## Y5Zn2In5 [#166], (11-20) surface
ML-r2SCAN results
work function: 3.9 eV